Machine-learning estimates for real and hypothetical materials

compound & space group & method & hole effective mass m$_{p}$* [m₀] \\
\hline
PdSe$_{2}$Cl$_{6}$ & C2/c, No. 15 & ML-r²SCAN+rVV10 & 3.7 \\
C$_{9}$H$_{6}$O$_{4}$Cd & P2$_{1}$/c, No. 14 & ML-r²SCAN+rVV10 & 5.0 \\
Rb2MnBr2F2 & I4/mmm & ML-r²SCAN+U & 5.7 \\
Nb$_{3}$Np$_{3}$O$_{16}$ & P1, No. 1 & ML-r²SCAN+U & 26.6 \\
Ni$_{3}$Ba$_{5}$O$_{8}$ & R$\bar{3}$m, No. 166 & ML-r²SCAN+U & 4.4 \\
SrGe$_{2}$O$_{8}$ & R$\bar{3}$, No. 148 & ML-HSE & 5.3 \\
C6H11BrO3S & C2 & ML-r²SCAN+rVV10 & 8.2 \\
Hf$_{2}$Ba$_{4}$GeS$_{7}$O$_{3}$ & P2/c, No. 13 & ML-r²SCAN+rVV10 & 1.41 \\
Bi$_{2}$AgSbO$_{6}$ & R3, No. 146 & ML-r²SCAN & 4.8 \\
V$_{16}$Ni$_{7}$O$_{48}$ & P$\bar{1}$, No. 2 & ML-r²SCAN+U & 10.4 \\
CrMgF$_{4}$ & C2/c, No. 15 & ML-r²SCAN+U & 20.0 \\
RuCeRbH$_{6}$ & F$\bar{4}$3m, No. 216 & ML-r²SCAN & 34 \\
Tl3MoF7 & Cm & ML-r²SCAN+U & 5.1 \\
SnP4O12 & Pbcn & ML-r²SCAN & 12.5 \\
Mn$_{3}$CoMgO$_{8}$ & R$\bar{3}$m, No. 166 & ML-r²SCAN+U & 3.14 \\
NaCaSO$_{4}$F & C2/c, No. 15 & ML-r²SCAN & 11.2 \\
TlGaCl$_{4}$ (thallium tetrachlorogallate) & Pnma, No. 62 & ML-r²SCAN+rVV10 & 2.90 \\
HfScAgS$_{4}$ & Imma, No. 74 & ML-r²SCAN+rVV10 & 0.63 \\
InNb$_{3}$P$_{6}$O$_{24}$ & R3, No. 146 & ML-r²SCAN & 13.5 \\
CoGeS$_{4}$ & P1, No. 1 & ML-r²SCAN+rVV10 & 2.03 \\
MnK$_{2}$PO$_{3}$F$_{4}$ & P2$_{1}$/c, No. 14 & ML-r²SCAN+U+rVV10 & 8.9 \\
TaLuSr$_{2}$O$_{6}$ & C2/m, No. 12 & ML-r²SCAN & 2.63 \\
C$_{18}$H$_{16}$Si & C2/c, No. 15 & ML-r²SCAN+rVV10 & 7.7 \\
WFr$_{4}$O$_{5}$ & I4, No. 79 & ML-r²SCAN & 8.5 \\
LiAl7Ge14Te2As8 & P-1 & ML-r²SCAN+rVV10 & 0.42 \\
Si$_{13}$H$_{8}$Cu$_{2}$N$_{2}$O$_{5}$ & C2/c, No. 15 & ML-r²SCAN+rVV10 & 1.92 \\
Cs2Hg6Sb3Br9 & P1 & ML-r²SCAN+rVV10 & 0.95 \\
Bi$_{6}$ScGdTe$_{6}$Se$_{6}$ & Pna2$_{1}$, No. 33 & ML-r²SCAN+rVV10 & 0.66 \\
C$_{2}$H$_{6}$AuO$_{2}$AsU$_{2}$ & P$\bar{1}$, No. 2 & ML-r²SCAN+rVV10 & 7.6 \\
C$_{10}$H$_{16}$O$_{3}$ & P2$_{1}$, No. 4 & ML-r²SCAN+rVV10 & 11.5 \\
Al$_{20}$Gd$_{11}$SbO$_{48}$ & F222, No. 22 & ML-r²SCAN & 7.7 \\
Dy$_{2}$FeAsO$_{7}$ & P$\bar{3}$m1, No. 164 & ML-r²SCAN+U & 3.06 \\